Estimates for ideal, clean interfaces

{"formula": "P6/mmm ScB2(0001) on Pm-3m HoMg(100)", "xc": "estimated r2SCAN+rVV10", "separation work [J/m2]": 4.34}
{"formula": "P63/mmc Zn(0001) on Fm-3m AgCl(100)", "xc": "estimated r2SCAN+rVV10", "remark": "this method failed a lab check: work of separation", "separation work [J/m2]": 0.79}
{"formula": "orthorhombic phosphorus pentoxide (100) on cubic potassium hexachloroplatinate (110)", "xc": "estimated r2SCAN+rVV10", "separation work [J/m2]": 0.19}
{"formula": "Pbam Y4C5(110) on Pnma PdGe(111)", "xc": "estimated r2SCAN+rVV10", "separation work [J/m2]": 2.15}
{"formula": "hexagonal technetium(10-10) on hexagonal strontium(10-10)", "xc": "estimated r2SCAN+rVV10", "separation work [J/m2]": 2.25}
{"formula": "Ag(111) on WO3(001) (monoclinic tungsten trioxide structure)", "xc": "estimated r2SCAN+rVV10", "remark": "this method failed a lab check: a work of adhesion's change between two substrates", "ideal work of separation (W_sep) [J/m2]": 0.66}
{"formula": "hexagonal zinc(0001) on cubic YPt₃(100)", "xc": "estimated r2SCAN+rVV10", "separation work [J/m2]": 3.47}
{"formula": "tetragonal tantalum dioxide (100) on rhombohedral aluminum fluoride (10-14)", "xc": "estimated r2SCAN+rVV10", "remark": "this method failed a lab check: work of separation", "separation work [J/m2]": 2.04}
{"formula": "cubic LuNiSb(110) on monoclinic zinc pyrovanadate (110)", "xc": "estimated r2SCAN+rVV10", "separation work [J/m2]": 1.51}
{"formula": "silver(111)/tantalum disilicide (11−21) (C40 type) stack", "xc": "estimated r2SCAN+rVV10", "remark": "this method has passed no lab check, and failed one on pairs that react", "ideal work of separation (W_sep) [J/m2]": 2.22}
{"formula": "bcc tantalum(100) on tetragonal Ca₂ZnN₂(001)", "xc": "estimated r2SCAN+rVV10", "remark": "this method failed a lab check: work of separation", "separation work [J/m2]": 2.4}
{"formula": "hexagonal Pm(0001) on α-Pt₂Si(100)", "xc": "estimated r2SCAN+rVV10", "separation work [J/m2]": 3.36}